Surrogate-model predictions

| formula | case | theory | result |
|---|---|---|---|
| m-HfO2 | substitutional Cd on the Hf site with one N atom in an interstitial position as its nearest neighbour | surrogate HSE06 | complex binding energy, Cd_Hf(-2) + N_i(-1) → Cd_Hf–N_i(-3) -0.2 eV |
| 3C-SiC | Mo on C's site next to interstitial F | ML-estimated HSE06 | binding energy (positive if they attract) (between neutral defects) 3.21 eV |